At the ML-r2SCAN+rVV10 with HSE06 band edges level, the ErMg(100)/CaF2(111) contact (remark: this method failed a lab check; 4f levels left out) shows a Schottky barrier Φ_n of 1.52 eV.

According to ML-r2SCAN+rVV10 with HSE06 band edges, the CoSi(110)/CdSnAs2(110) contact (remark: this method failed a lab check) has a Schottky barrier Φ_n of -0.40 eV.

At the ML-r2SCAN+rVV10 with HSE06 band edges level, P21/c MoO2(010) on P21/m V2O5(001) (remark: this method failed a lab check) shows a Schottky barrier Φ_n of 0.26 eV.

According to ML-r2SCAN+rVV10 with HSE06 band edges, P63/mmc VP(10-10) on Fm-3m K2PtCl6(100) (remark: this method failed a lab check) has a Schottky barrier Φ_n of 0.86 eV.

At the ML-r2SCAN+rVV10 with HSE06 band edges level, the WSi2(001)/ZnF2(100) contact (remark: this method failed a lab check) shows a Schottky barrier Φ_n of 1.16 eV.

According to ML-r2SCAN+rVV10 with HSE06 band edges, Pmmn RuB2(110) on F-43m GaP(100) (remark: this method failed a lab check) has a Schottky barrier Φ_n of 1.41 eV.

According to ML-r2SCAN+rVV10 with HSE06 band edges, P63/mmc Mg(10-11) on I222 Ag2BaSnSe4(001) (remark: this method failed a lab check) has a Schottky barrier Φ_n of 0.52 eV.

At the ML-r2SCAN+rVV10 with HSE06 band edges level, the NiSi(001)/SrF2(110) contact (remark: this method failed a lab check) shows a Schottky barrier Φ_n of 2.43 eV.

At the ML-r2SCAN+rVV10 with HSE06 band edges level, the TaGe2(10-11)/Cd2GeAs4(100) contact (remark: this method failed a lab check) shows a Schottky barrier Φ_n of 0.52 eV.

At the ML-r2SCAN+rVV10 with HSE06 band edges level, Pm-3n V3Sn(100) on Fm-3m BaTe(100) (remark: this method failed a lab check) shows a Schottky barrier Φ_n of 0.40 eV.

According to ML-r2SCAN+rVV10 with HSE06 band edges, the Ru(0001)/LaN(100) contact (remark: this method failed a lab check) has a Schottky barrier Φ_n of -0.37 eV.

According to ML-r2SCAN+rVV10 with HSE06 band edges, Pmmn CuTe(001) on Pmmm KAuO2(001), fit 4 (remark: this method failed a lab check) has a Schottky barrier Φ_n of 2.08 eV.

At the ML-r2SCAN+rVV10 with HSE06 band edges level, the δ-NbN(100)/AgGaS2(101) contact (remark: this method failed a lab check) shows a Schottky barrier Φ_n of 0.72 eV.

According to ML-r2SCAN+rVV10 with HSE06 band edges, Fm-3m LaTe(100) on Pm-3m CsCaF3(100) (remark: this method failed a lab check) has a Schottky barrier Φ_n of 1.16 eV.

According to ML-r2SCAN+rVV10 with HSE06 band edges, the Ta(110)/Sr3BiN(110) contact (remark: this method failed a lab check) has a Schottky barrier Φ_n of 0.27 eV.

At the ML-r2SCAN+rVV10 with HSE06 band edges level, the AlB2-type YSi2(10-11)/LaRhO3(001) contact (remark: this method failed a lab check) shows a Schottky barrier Φ_n of 0.82 eV.